{"formula": "Li6O21Os2Pd4Sr3 (201)", "sg": "C2, No. 5", "xc": "ML-r2SCAN", "VBM depth below vacuum [eV]": 5.15}
{"formula": "CuEu2O14S2Te2", "sg": "P-1, No. 2", "xc": "ML-r2SCAN", "remark": "without LO-TO splitting", "highest-frequency Γ mode without LO–TO splitting [1/cm]": 1153}
{"formula": "BrCe4I3O4 (001)", "sg": "P4mm, No. 99", "case": "from the bulk band edges", "xc": "ML-r2SCAN+rVV10", "VBM depth below vacuum [eV]": 4.72}
{"formula": "intermetallic CaAl4", "sg": "P4/mbm, No. 127", "xc": "ML-r2SCAN", "compression modulus [GPa]": 61}
{"formula": "BLiO3Rb2", "sg": "C2, No. 5", "case": "boron self-interstitial (B_i)", "xc": "ML-r2SCAN with HSE06 band edges", "remark": "further charges may be stable", "(0/−) defect level above the top of the valence band [eV]": 4.31}
{"formula": "SrSnO3/LaScO3 on LaInO3(001)", "xc": "an ML model of a dielectric-dependent hybrid + SOC", "remark": "this method failed a lab check", "valence band lineup (SrSnO3 measured from LaScO3) [eV]": -0.56}
{"formula": "intermetallic Pd9In2Bi", "sg": "Ibam, No. 72", "case": "neutral indium-site vacancy (V_In), In-rich conditions", "xc": "ML-r2SCAN", "formation energy E_f [eV]": 3.11}
{"formula": "TaMn6V6Ir6Ru", "sg": "Pmmn", "xc": "ML-r2SCAN", "modulus of rigidity (G) [GPa]": 105}
{"formula": "amorphous Sb–Te–S (12 at.% Sb, 9 at.% Te and 79 at.% S)", "xc": "ML-r2SCAN", "remark": "a learned potential made the glass", "total dielectric constant (electronic + ionic)": 10.3}
{"formula": "Ca7S5Si", "sg": "Pm, No. 6", "case": "neutral calcium-site vacancy (V_Ca), Ca-rich conditions", "xc": "ML-r2SCAN", "formation energy E_f [eV]": 1.99}
{"formula": "La", "sg": "P63/mmc, No. 194", "case": "bismuth dissolved at low concentration", "xc": "ML-r2SCAN", "E_sol relative to the pure solute element [eV]": -2.14}
{"formula": "vanadium telluride V3Te4", "sg": "C2/m, No. 12", "case": "tellurium diffusion via vacancies, path: the easiest", "xc": "ML-r2SCAN on a learned potential's paths", "migration energy ΔE_m [eV]": 1.20}